Properties predicted by machine learning for possibly hypothetical materials:

[ML-r2SCAN+rVV10] MoS2 monolayer contacted by NbSe2: unrelaxed work of separation W_sep = 0.30 J/m^2
[ML-r2SCAN+rVV10] PtSe2 monolayer contacted by AuAl2(111): unrelaxed work of separation W_sep = 0.91 J/m^2
[ML-r2SCAN+rVV10] WS2 monolayer contacted by Ag(111): unrelaxed work of separation W_sep = 0.63 J/m^2
[ML-r2SCAN+rVV10] SnS monolayer contacted by Nb2CS2: unrelaxed work of separation W_sep = 0.41 J/m^2